Estimates for ideal, clean interfaces

Q: What does surrogate r2SCAN+rVV10 give for F-43m BAs(111)B on P-3m1 Nd2O3(0001)?
A: The interfacial work of separation is 1.3 J m⁻².

Q: What does surrogate r2SCAN+rVV10 give for C2/c CaAl4O7(110) on P-3m1 CaI2(0001)?
A: The interfacial work of separation is 0.3 J m⁻².